Estimated by a model fitted to DFT

- α-Al2O3, nearest-neighbor pair of a Cu interstitial and K replacing an Al atom: ML-estimated HSE06 (remark: shallow levels aren't counted) +3/+2 ionization level above the VBM 0.6 eV
- zinc-blende SiGe (F-43m), C on Ge's site next to a vacancy of Ge, an ordered alloy: ML-HSE06 (remark: shallow levels aren't counted) thermodynamic charge transition level (-1/-2) from the valence band 0.75 eV
- monoclinic HfO2, 1NN complex of interstitial Ni with Sn at a site normally held by Hf: estimated HSE06 (remark: shallow levels aren't counted) 0/-2 level, VBM-referenced 4.43 eV
- Hf0.5Zr0.5O2 in hafnia's polar orthorhombic form, with Hf and Zr in alternate (001) planes, Mg on Zr's site next to Ti on Zr's site: surrogate HSE06 (remark: shallow levels aren't counted) E(+2/+1) − E_VBM 0.42 eV
- wurtzite GaN (P63mc), B atom occupying a Ga site next to a Sb atom occupying a Ga site: surrogate HSE06 (remark: shallow levels aren't counted) +2/0 level, VBM-referenced 3.16 eV